All results below come from a machine-learned surrogate that estimates what the named method would give; none is a calculation or measurement. Some random noise has been added.

Estimated HSE06 puts the binding energy for the Li-on-B substitution next to an extra N atom between lattice sites in cubic BN (remark: all defects neutral) at 1.9 eV.
Within estimated HSE06, the neutral binding energy (referenced to the two isolated neutral defects, positive if pairing is favoured) for the nearest-neighbour pair of Pt at a site normally held by Ge and a single Bi atom replacing Ge in germanium comes to 1.34 eV.
Density functional theory with estimated r2SCAN+rVV10 puts the work of adhesion (energy per area to part the interface into relaxed surfaces, leaving the impurity where the energy is lower) for La2SiO5(-101) (X1 oxyorthosilicate structure) covered first with S at 9.0 atoms per nm² and then with W(110) (remark: this method failed a lab check: a work of adhesion's change between two substrates) at 0.52 J/m2.
Estimated r2SCAN+rVV10 | the interface between Co(0001) and CaF2(111) (fluorite structure) containing H at a coverage of 1/4 ML (remark: this method failed a lab check: a work of adhesion's change between two substrates) | relaxed adhesion energy (work per area to split the interface, minimized over which surface keeps the impurity) | 0.3 J/m2
The estimated HSE06 trap binding energy (last interstitial only, all species neutral, positive if trapped) for S at an interstitial site attached to the vacancy-dopant cluster Se2V in Ge is 2.9 eV.
With estimated r2SCAN, the interface segregation energy for the vanadium interstitial in the interfacial region of V3Ir (relaxed from COD 1523683)/Si(001) (remark: an idealized interface) is -2.5 eV.
Q: What is the estimated r2SCAN relaxed interfacial work of separation for an overlayer of Cu(111) on YTaO4(010) (M′-fergusonite structure) with 0.40 ML of B at the buried interface (remark: not checked against measurements)? A: 0.5 J/m2.
For Si-ended X1 oxyorthosilicate-type La2SiO5(010) covered first with 10.5 Zr atoms per square nanometre and then with Au(111) (remark: this method failed a lab check: a work of adhesion's change between two substrates), the work of adhesion (energy per area to part the interface into relaxed surfaces, leaving the impurity where the energy is lower) at the estimated r2SCAN+rVV10 level of theory is 1.7 J/m².
